Properties predicted by machine learning for real and hypothetical materials (not calculations).

an ML model of a dielectric-dependent hybrid + spin-orbit coupling predicts that the junction between BaGe0.25Sn0.75O3 and SrZrO3, pseudomorphic on PbSnO3(001) (remark: this method failed a lab check) has a valence band discontinuity ΔEv (positive if higher in BaSn0.75Ge0.25O3) of 0.15 eV.

an ML model of a dielectric-dependent hybrid + spin-orbit coupling gives the junction between BaGe0.25Sn0.75O3 and LaScO3, pseudomorphic on LaScO3(001) (remark: this method failed a lab check) a valence band discontinuity ΔEv (positive if higher in BaSn0.75Ge0.25O3) of -0.36 eV.

an ML model of a dielectric-dependent hybrid + spin-orbit coupling gives the junction between Ca0.5Ba0.5ZrO3 and SrHfO3, pseudomorphic on LaInO3(001) (remark: this method failed a lab check) a valence band discontinuity ΔEv (positive if higher in Ba0.5Ca0.5ZrO3) of 0.01 eV.

an ML model of a dielectric-dependent hybrid + spin-orbit coupling gives the junction between CaGe0.5Zr0.5O3 and PbTi0.75Hf0.25O3, pseudomorphic on Ba0.5Sr0.5TiO3(001) (remark: this method failed a lab check) a valence band discontinuity ΔEv (positive if higher in CaZr0.5Ge0.5O3) of -1.60 eV.

an ML model of a dielectric-dependent hybrid + spin-orbit coupling predicts that the junction between Pb0.5Ba0.5TiO3 and Sr0.5Ba0.5ZrO3, pseudomorphic on SrTiO3(001) (remark: this method failed a lab check) has a valence band discontinuity ΔEv (positive if higher in Ba0.5Pb0.5TiO3) of 1.37 eV.

an ML model of a dielectric-dependent hybrid + spin-orbit coupling predicts that the junction between KTaO3 and Sr0.5Pb0.5Zr0.25Ti0.75O3, pseudomorphic on Sr0.5Pb0.5TiO3(001) (remark: this method failed a lab check) has a valence band discontinuity ΔEv (positive if higher in KTaO3) of -1.18 eV.

an ML model of a dielectric-dependent hybrid + spin-orbit coupling gives the junction between K0.5Ag0.5Nb0.75Sb0.25O3 and K0.5Ag0.5Ta0.5Nb0.5O3, pseudomorphic on NaNbO3(001) (remark: this method failed a lab check) a valence band discontinuity ΔEv (positive if higher in K0.5Ag0.5Nb0.75Sb0.25O3) of -0.15 eV.

an ML model of a dielectric-dependent hybrid + spin-orbit coupling gives Ba0.5Sr0.5ZrO3/AgTaO3 on LaGaO3(001) (remark: this method failed a lab check) a valence band discontinuity ΔEv (positive if higher in Ba0.5Sr0.5ZrO3) of -0.92 eV.